Estimated by a model fitted to DFT

compound	symmetry	case	functional	migration barrier [eV]
α-quartz germania	P3₁21, trigonal	O-vacancy-assisted migration of O-site N, q = +3	estimated HSE06	2.7
ordered zinc blende SiGe	F4̄3m, cubic	interstitial vanadium diffusion, q = +2	surrogate r2SCAN	1.45
InGaAs2	P-4m2	Hf migration by the interstitial mechanism, ordered zinc-blende, charge 0	estimated r2SCAN	1.13
4H-silicon carbide	P6₃mc, hexagonal	C-vacancy-assisted migration of C-site In, q = +1	ML-r2SCAN	6.31
monoclinic hafnia	P2₁/c, monoclinic	O-vacancy-assisted migration of O-site C, q = +2	ML-predicted r2SCAN	2.44
Si (silicon)	-	Si-vacancy-assisted migration of Si-site C, q = -1	ML-estimated HSE06	2.6
Mo (molybdenum)	-	Mo-vacancy-assisted migration of Mo-site Zn	surrogate r2SCAN	1.51
GaP (gallium phosphide)	-	P-vacancy-assisted migration of P-site Te, q = -2	ML-estimated r2SCAN	3.34